Approximate values from a learned model for possibly hypothetical materials (not calculations).

Task: estimate the ML-r²SCAN+rVV10 with HSE06 band edges result for the interface between TiAl (101) and BeO (11−20) (wurtzite type).
Answer: electron barrier 4.72 eV

Task: estimate the ML-r²SCAN and HSE06 result for Cr1 Li24 Nb7 O28 (space group No. 1).
Answer: static permittivity 16.8

Q: What does ML-HSE06 give for thorium disulfide (space group No. 225)?
A: The electronic permittivity is 7.05.

Task: estimate the ML model of the study of adsorption in HSE06 (starting from r²SCAN's structures) result for the (01-15) surface of C3 Ti2 Zr2 (space group No. 166).
Answer: adsorption energy of O by HSE06 -3.10 eV

Q: What does an ML model of the study of a defect (r²SCAN, against HSE06's band edges) give for a magnesium interstitial defect (Mg_i) in scandium tantalate (space group No. 13) (remark: further charges may be stable)?
A: The defect's formation energy in mid-gap, under the growth that favours it is -0.85 eV.

Q: What does ML-r²SCAN+rVV10 with HSE06 band edges give for the AlP (100)/Ca4P2O (001) interface?
A: The valence offset (film less substrate) is -0.25 eV.

Q: What does ML-r²SCAN+rVV10 give for Si1 Sr4 Ta6 V1 (space group No. 187)?
A: The shear modulus is 24.0 GPa.

Q: What does ML-HSE06 give for the (010) surface of Bi2 Cd6 O18 V3 Y1 (space group No. 29) (from the bulk band edges)?
A: The ionization potential is 7.39 eV.